Estimates from a network trained on simulations for known or invented materials.

With ML-r2SCAN+rVV10 with HSE06 band edges, we obtain for NaF (100) [Fm-3m] grown on CuInSe2 (101) [I-42d] a conduction band offset (film relative to the substrate) of 4.39 eV.
Calculations on Fm-3m SrO(100) on Fd-3m Si(111) with ML-r2SCAN+rVV10 with HSE06 band edges yield a conduction band offset (film relative to the substrate) of 0.83 eV.
With ML-r2SCAN+rVV10 with HSE06 band edges, we obtain for SrHfO3 (010) [Pnma] grown on Pr2O3 (110) [Ia-3] (remark: 4f levels left out) a conduction band offset (film relative to the substrate) of 0.70 eV.
With ML-r2SCAN+rVV10 with HSE06 band edges, we obtain for Cmc21 Si2N2O(010) on F-43m ZnTe(110) a conduction band offset (film relative to the substrate) of 2.87 eV.
Calculations on BP (110) [F-43m] grown on MoSe2 (0001) [P63/mmc] with ML-r2SCAN+rVV10 with HSE06 band edges yield a conduction band offset (film relative to the substrate) of 0.01 eV.
With ML-r2SCAN+rVV10 with HSE06 band edges, we obtain for Ga2AsP (112) [P-4m2] [zincblende (110)] grown on Si (110) [Fd-3m] a conduction band offset (film relative to the substrate) of 0.54 eV.
With ML-r2SCAN+rVV10 with HSE06 band edges, we obtain for BN (100) [F-43m] grown on CaAgAs (10-10) [P-62m] a conduction band offset (film relative to the substrate) of 3.21 eV.
Calculations on Sc2Se3 (001) [Fddd] grown on GeO2 (100) [P42/mnm] with ML-r2SCAN+rVV10 with HSE06 band edges yield a conduction band offset (film relative to the substrate) of 1.02 eV.
With ML-r2SCAN+rVV10 with HSE06 band edges, we obtain for Fd-3m Ge(100) on F-43m CdS(110) a conduction band offset (film relative to the substrate) of 0.52 eV.
Calculations on Cu2CdSnTe4 (001) [I-42m] grown on Ag2SO4 (011) [Fddd] with ML-r2SCAN+rVV10 with HSE06 band edges yield a conduction band offset (film relative to the substrate) of -1.10 eV.
With ML-r2SCAN+rVV10 with HSE06 band edges, we obtain for CuAlS2 (101) [I-42d] grown on GeSb2Te4 (0001) [R-3m] a conduction band offset (film relative to the substrate) of 1.92 eV.
With ML-r2SCAN+rVV10 with HSE06 band edges, we obtain for BaF2 (111) [Fm-3m] grown on BaSe (100) [Fm-3m] a conduction band offset (film relative to the substrate) of 1.61 eV.
Calculations on KLuS2 (10-11) [R-3m] grown on CaH2 (001) [Pnma] with ML-r2SCAN+rVV10 with HSE06 band edges yield a conduction band offset (film relative to the substrate) of -1.13 eV.
Calculations on P63/m Si3N4(10-10) on Fm-3m Mg2Ge(110) with ML-r2SCAN+rVV10 with HSE06 band edges yield a conduction band offset (film relative to the substrate) of 3.01 eV.
Calculations on NaCl (100) [Fm-3m] grown on RbTmS2 (0001) [R-3m], lattice match 3 with ML-r2SCAN+rVV10 with HSE06 band edges (remark: 4f levels left out) yield a conduction band offset (film relative to the substrate) of -1.70 eV.
With ML-r2SCAN+rVV10 with HSE06 band edges, we obtain for ZnSe (110) [F-43m] grown on Ag2O (110) [Pn-3m] a conduction band offset (film relative to the substrate) of 1.19 eV.
Calculations on In4Sn3O12 (001) [P-1] grown on Ag3PS4 (100) [Pmn21] with ML-r2SCAN+rVV10 with HSE06 band edges yield a conduction band offset (film relative to the substrate) of -1.42 eV.
With ML-r2SCAN+rVV10 with HSE06 band edges, we obtain for Y2Ti2O7 (110) [Fd-3m] grown on C (100) [Fd-3m] a conduction band offset (film relative to the substrate) of -2.95 eV.
With ML-r2SCAN+rVV10 with HSE06 band edges, we obtain for SrCaSn (100) [Pnma] grown on Ba2ZrO4 (001) [I4/mmm] a conduction band offset (film relative to the substrate) of -0.05 eV.
With ML-r2SCAN+rVV10 with HSE06 band edges, we obtain for P63mc CdS(10-10) on I-42m Zr3GeO8(001) a conduction band offset (film relative to the substrate) of -1.35 eV.
With ML-r2SCAN+rVV10 with HSE06 band edges, we obtain for CaPdF6 (01-12) [R-3] grown on MoO3 (100) [Pnma] a conduction band offset (film relative to the substrate) of 0.99 eV.
With ML-r2SCAN+rVV10 with HSE06 band edges, we obtain for Si2N2O (110) [Cmc21] grown on Ba2HfS4 (001) [I4/mmm] a conduction band offset (film relative to the substrate) of 4.30 eV.
With ML-r2SCAN+rVV10 with HSE06 band edges, we obtain for Pb2O3 (100) [P21/c] grown on FeSe2 (101) [Pnnm] a conduction band offset (film relative to the substrate) of -0.71 eV.
Calculations on La2Zr2O7 (110) [Fd-3m] grown on PbCl2 (001) [Pnma], lattice match 3 with ML-r2SCAN+rVV10 with HSE06 band edges yield a conduction band offset (film relative to the substrate) of 1.37 eV.
Calculations on BaMg2Sb2 (0001) [P-3m1] grown on SiC (111)B [F-43m], lattice match 3 with ML-r2SCAN+rVV10 with HSE06 band edges yield a conduction band offset (film relative to the substrate) of -0.32 eV.
With ML-r2SCAN+rVV10 with HSE06 band edges, we obtain for SiO2 (110) [I-42d] grown on AgGaSe2 (101) [I-42d] a conduction band offset (film relative to the substrate) of 2.77 eV.
With ML-r2SCAN+rVV10 with HSE06 band edges, we obtain for ZnSe (110) [F-43m] grown on ZnGa2Te4 (100) [I-4] a conduction band offset (film relative to the substrate) of 0.47 eV.
With ML-r2SCAN+rVV10 with HSE06 band edges, we obtain for RuSb2 (101) [Pnnm] grown on SiO2 (110) [I-42d] a conduction band offset (film relative to the substrate) of -3.13 eV.
Calculations on RbI (100) [Fm-3m] grown on Co3O4 (100) [Fd-3m] with ML-r2SCAN+rVV10 with HSE06 band edges yield a conduction band offset (film relative to the substrate) of 1.27 eV.
Calculations on Sb2Te3 (0001) [R-3m] grown on SrGd2O4 (001) [Pnma] with ML-r2SCAN+rVV10 with HSE06 band edges (remark: 4f levels left out) yield a conduction band offset (film relative to the substrate) of -3.21 eV.
Calculations on BeO (11-20) [P63mc] grown on PbTi3O7 (001) [P21/m] with ML-r2SCAN+rVV10 with HSE06 band edges yield a conduction band offset (film relative to the substrate) of 4.93 eV.
Calculations on PbSe (100) [Fm-3m] grown on HfO2 (010) [Pbca] with ML-r2SCAN+rVV10 with HSE06 band edges yield a conduction band offset (film relative to the substrate) of -2.22 eV.